According to ML-HSE, the (111) UAcLiO5 surface (C2/c, no. 15) (from the bulk band edges) has an ionisation energy of 6.8 eV.

At the ML-r2SCAN+rVV10 level, the (11-20) AuAgSc2S4 surface (P-6m2, no. 187) (from the bulk band edges) shows an ionisation energy of 5.5 eV.

At the ML-HSE level, the (170) TaSc3O7 surface (Cmcm, no. 63) (from the bulk band edges) shows an ionisation energy of 7.6 eV.

According to ML-r²SCAN, the (001) SnMgAg2S4 surface (P-42m, no. 111) (from the bulk band edges) has an ionisation energy of 5.3 eV.

At the ML-HSE level, the (11-20) ZnCaO2 surface (R-3m, no. 166) (from the bulk band edges) shows an ionisation energy of 5.2 eV.

At the ML-r2SCAN+rVV10 level, the (10-1) surface of LiHSeN4 (P21/c) (from the bulk band edges) shows an ionisation energy of 6.2 eV.

At the ML-HSE level, the (101) tetragonal double perovskite NbFeSr2O6 surface (from the bulk band edges) shows an ionisation energy of 5.4 eV.

At the ML-r2SCAN+U level, the (010) MoNbTi3Sr2O12 surface (C2/c, no. 15) (from the bulk band edges) shows an ionisation energy of 4.6 eV.

At the ML-HSE level, the (001) surface of Sn2Ta2O9 (P2/m) (from the bulk band edges) shows an ionisation energy of 8.8 eV.

According to ML-r²SCAN, the (10-1) ZrCuLa2O6 surface (P2_1/m, no. 11) (from the bulk band edges) has an ionisation energy of 5.0 eV.

According to ML-r2SCAN+U, the (10-1) CoCr2LuYO9 surface (P2_1, no. 4) (from the bulk band edges) has an ionisation energy of 6.0 eV.

According to ML-HSE, the (103) surface of Ca2PbSe3 (Immm) (from the bulk band edges) has an ionisation energy of 4.8 eV.